Pm-3m NdB6(111) on Pa-3 MgSe2(100) was studied in ML-r²SCAN+rVV10, where its shortest distance across equals 2.19 Å.

La₄Si₃Tc₅Te₂V₆ (R3̄m) was studied in ML-r²SCAN, where its interband ε2 (0.5 eV) equals 49.

Within ML-r²SCAN, Ga₂LaNi₄Y (P6̄m2) is found to have a Poisson ratio of 0.329.

CdCl₁₂Fr₄Sb₂ (R3̄m) was studied in ML-r²SCAN+rVV10 and r²SCAN, where its highest polar longitudinal frequency equals 290 cm-1.

Within ML-r²SCAN, B₄BaGe₂HfMn (Imm2) is found to have a lead of parallel spins over the best other order of -52 meV per magnetic atom.

Ba₂MoO₆Ti (I4/mmm) was studied in ML-r²SCAN+U, where its elastic constant (C44) equals 90.3 GPa.

As₂Cs₃Gd₃Se₉ (112̄3) (R3̄) (from the bulk band edges) was studied in ML-r²SCAN+rVV10, where its electron affinity equals 2.71 eV.

Within ML-r²SCAN + SOC, CdMgS₂ (C2/m) is found to have a valence spin splitting of 0.00 meV.

Al₃Mo₂V₄ (C2/m) was studied in ML-r²SCAN, where its reflectance (450 nm) equals 54.5 %.

Within ML-HSE, Ag₅Cl₁₂FPt (C2/m) is found to have an estimated band gap with spin-orbit coupling of 0.86 eV.

Within ML-r²SCAN+U, InCrF6 (P-1) (at 300 K) is found to have an isochoric heat capacity of 2.63 MJ/(m³ K).

Co₂Ga (P4₂/ncm) was studied in ML-r²SCAN, where its permittivity at 633 nm (ε2) equals 16.0.